Learned estimates of DFT results for materials that may not exist (not simulated directly):

[ML-r2SCAN+rVV10] Pb(001) coating on SnO2-terminated BaSnO3(001) (cubic perovskite type) (remark: this method failed a lab check): work of separation = 0.9 J/m²
[ML-r2SCAN+rVV10] Cr(110) on RuO2(101) (rutile structure) (remark: this method failed a lab check): work of separation = 4.2 J/m²
[ML-r2SCAN+rVV10] La(111) coating on Sr-terminated SrSnO3(010) (orthorhombic perovskite type) (remark: this method failed a lab check): work of separation = 1.6 J/m²
[ML-r2SCAN+rVV10] CuAu(101) on TaN(110) (rock salt structure) (remark: this method failed a lab check): work of separation = 3.1 J/m²
[ML-r2SCAN+rVV10] Au(001) coating on ThO2(111) (fluorite type) (remark: this method failed a lab check): work of separation = 0.8 J/m²
[ML-r2SCAN+rVV10] NiAl(110) coating on GaPO4(01−12) (berlinite type) (remark: this method failed a lab check): work of separation = 0.9 J/m²
[ML-r2SCAN+rVV10] Pt(111) coating on AlPO4(10−12) (berlinite type) (remark: this method failed a lab check): work of separation = 0.7 J/m²
[ML-r2SCAN+rVV10] Cr(110) coating on BaO-terminated BaTiO3(001) (cubic perovskite type) (remark: this method failed a lab check): work of separation = 0.8 J/m²
[ML-r2SCAN+rVV10] Sc(0001) on LaAlO3(11−20) (rhombohedral perovskite structure) (remark: this method failed a lab check): work of separation = 2.2 J/m²
[ML-r2SCAN+rVV10] Al(111) on PbF2(111) (fluorite structure) (remark: this method failed a lab check): work of separation = 0.7 J/m²
[ML-r2SCAN+rVV10] Fe(110) coating on Nb-terminated Nb2AlC(0001) (211 MAX type) (remark: this method failed a lab check): work of separation = 5.1 J/m²
[ML-r2SCAN+rVV10] Tl(0001) coating on Ta2Si(112) (CuAl2 type) (remark: this method failed a lab check): work of separation = 1.8 J/m²
[ML-r2SCAN+rVV10] TiAl(101) coating on HfN(110) (rock salt type) (remark: this method failed a lab check): work of separation = 3.5 J/m²
[ML-r2SCAN+rVV10] W(110) coating on GeO2(110) (rutile structure) (remark: this method failed a lab check): work of separation = 2.0 J/m²
[ML-r2SCAN+rVV10] Cu3Au(111) coating on ZnGa2O4(001) (spinel type) (remark: this method failed a lab check): work of separation = 1.1 J/m²
[ML-r2SCAN+rVV10] Cr(110) coating on BiOCl(001) (matlockite type) (remark: this method failed a lab check): work of separation = 0.8 J/m²
[ML-r2SCAN+rVV10] Ru(0001) on PdCoO2(01−12) (delafossite structure) (remark: this method failed a lab check): work of separation = 2.7 J/m²
[ML-r2SCAN+rVV10] Al3Sc(111) coating on TiO2-terminated SrTiO3(001) (cubic perovskite type) (remark: this method failed a lab check): work of separation = 1.5 J/m²
[ML-r2SCAN+rVV10] TiAl(101) coating on RuSi(110) (caesium chloride type) (remark: this method failed a lab check): work of separation = 3.7 J/m²
[ML-r2SCAN+rVV10] Cu3Au(111) on LaScO3(001) (orthorhombic perovskite structure) (remark: this method failed a lab check): work of separation = 1.1 J/m²
[ML-r2SCAN+rVV10] W(110) coating on B2O3(01−11) (trigonal boria type) (remark: this method failed a lab check): work of separation = 0.7 J/m²
[ML-r2SCAN+rVV10] Mg(0001) coating on ZrO2-terminated BaZrO3(001) (cubic perovskite type) (remark: this method failed a lab check): work of separation = 0.8 J/m²
[ML-r2SCAN+rVV10] RuAl(110) coating on PdSi(011) (MnP type) (remark: this method failed a lab check): work of separation = 3.4 J/m²
[ML-r2SCAN+rVV10] Ca(111) coating on LiTaO3(11−20) (lithium niobate type) (remark: this method failed a lab check): work of separation = 1.8 J/m²